Surrogate-model predictions

According to surrogate r2SCAN+rVV10, a Pm$\bar{3}$n Nb$_{3}$Au(100)/Pnma YScO$_{3}$(100) stack (remark: this method failed a lab check: work of separation) has a W$_{sep}$ of 2.23 J/m2. At the surrogate r2SCAN+rVV10 level, a Fm$\bar{3}$m ScAs(100)/Cmcm TiSi$_{2}$(001) stack shows a W$_{sep}$ of 1.37 J/m2. According to surrogate r2SCAN+rVV10, a Pmmn TaNi$_{3}$(001)/Cmcm ScGe(001) stack has a W$_{sep}$ of 3.31 J/m2. According to surrogate r2SCAN+rVV10, an I4/mcm Zr$_{2}$Si(211)/Pm$\bar{3}$n W(110) stack has a W$_{sep}$ of 4.3 J/m2. At the surrogate r2SCAN+rVV10 level, a Pnma Ni$_{3}$B(010)/P6/mmm NbB$_{2}$(0001) stack shows a W$_{sep}$ of 5.68 J/m2. According to surrogate r2SCAN+rVV10, Pm-3m SrHg(100) on Im-3m Fe(110) has a W$_{sep}$ of 2.19 J/m2. At the surrogate r2SCAN+rVV10 level, P63mc AlN(10-10) on Pmn21 Cu2MgSiSe4(110) shows a W$_{sep}$ of 0.82 J/m2. At the surrogate r2SCAN+rVV10 level, a Fd$\bar{3}$m Pd$_{13}$Te$_{3}$(100)/P4/mmm MnGa(001) stack shows a W$_{sep}$ of 3.73 J/m2. At the surrogate r2SCAN+rVV10 level, F-43m GaAs(111)A on R-3m KSmS2(0001) shows a W$_{sep}$ of 0.34 J/m2. According to surrogate r2SCAN+rVV10, P-3m1 Sb2Te(0001) on I-42m Cu2WS4(001) (remark: this method failed a lab check: work of separation) has a W$_{sep}$ of 0.28 J/m2. According to surrogate r2SCAN+rVV10, a P$\bar{3}$1m SrSb$_{2}$O$_{6}$(10$\bar{1}$1)/Fm$\bar{3}$m SnTe(110) stack has a W$_{sep}$ of 0.5 J/m2. According to surrogate r2SCAN+rVV10, a Pm$\bar{3}$m Ni$_{3}$Si(110)/P6$_{3}$/m Nb$_{3}$S$_{4}$(10$\bar{1}$0) stack has a W$_{sep}$ of 2.69 J/m2. At the surrogate r2SCAN+rVV10 level, a P6/mmm NbB$_{2}$(0001)/Pm$\bar{3}$m TiIr$_{3}$(100) stack shows a W$_{sep}$ of 6.79 J/m2. At the surrogate r2SCAN+rVV10 level, R-3m Sb2Te2Se(0001) on R-3m Sb2Te3(0001) shows a W$_{sep}$ of 0.33 J/m2. According to surrogate r2SCAN+rVV10, the RuAl(110)/ZnO(11$\bar{2}$0) interface (remark: this method failed a lab check: a work of adhesion's change between two substrates) has a W$_{sep}$ of 1.79 J/m2. At the surrogate r2SCAN+rVV10 level, an Imm2 Cu$_{2}$SnTe$_{3}$(010)/Fddd SrN$_{6}$(113) stack (remark: this method failed a lab check: work of separation) shows a W$_{sep}$ of 0.28 J/m2. At the surrogate r2SCAN+rVV10 level, a P2$_{1}$/m ZrTe$_{3}$(001)/Ia$\bar{3}$ La$_{2}$O$_{3}$(110) stack (remark: this method failed a lab check: work of separation) shows a W$_{sep}$ of 0.63 J/m2. At the surrogate r2SCAN+rVV10 level, a Pnma PtSi(100)/P6$_{3}$/mmc Lu(0001) stack shows a W$_{sep}$ of 4.26 J/m2. According to surrogate r2SCAN+rVV10, an Immm V$_{3}$B$_{4}$(110)/R$\bar{3}$m RbTmO$_{2}$(0001) stack (remark: this method failed a lab check: work of separation) has a W$_{sep}$ of 0.48 J/m2. According to surrogate r2SCAN+rVV10, I4/mcm Nb5Ge3(110) on P6222 NbGe2(10-11) has a W$_{sep}$ of 3.4 J/m2. At the surrogate r2SCAN+rVV10 level, the Pt(001)/baddeleyite-type HfO$_{2}$(111) interface (remark: this method failed a lab check: a work of adhesion's change between two substrates) shows a W$_{sep}$ of 1.3 J/m2. At the surrogate r2SCAN+rVV10 level, a Pm$\bar{3}$n W(111)/Fm$\bar{3}$m Li$_{2}$Se(111) stack (remark: this method failed a lab check: work of separation) shows a W$_{sep}$ of 1.75 J/m2. According to surrogate r2SCAN+rVV10, a Cmc2$_{1}$ BaZnF$_{4}$(010)/Fd$\bar{3}$m ZnAl$_{2}$S$_{4}$(110) stack has a W$_{sep}$ of 0.58 J/m2. At the surrogate r2SCAN+rVV10 level, a R$\bar{3}$m NiCl$_{2}$(0001)/P6$_{3}$/mmc K$_{3}$Sb(0001) stack shows a W$_{sep}$ of 0.33 J/m2.